{"compound": "monolayer α-In2Se3 (octahedral In down) on TiN(100)", "method": "ML-r2SCAN+rVV10 with HSE06 band edges", "remark": "this method failed a lab check", "Schottky barrier height for electrons [eV]": -0.55}
{"compound": "monolayer PbI2 on Nb2CS2", "method": "ML-r2SCAN+rVV10 with HSE06 band edges", "remark": "this method failed a lab check", "Schottky barrier height for electrons [eV]": 1.57}
{"compound": "cobalt disilicide (110) contact to single-layer tin disulfide", "method": "ML-r2SCAN+rVV10 with HSE06 band edges", "remark": "this method failed a lab check", "Schottky barrier height for electrons [eV]": 0.58}
{"compound": "antimony(01-12) contact to single-layer tin monoxide", "method": "ML-r2SCAN+rVV10 with HSE06 band edges", "remark": "this method failed a lab check", "Schottky barrier height for electrons [eV]": 1.90}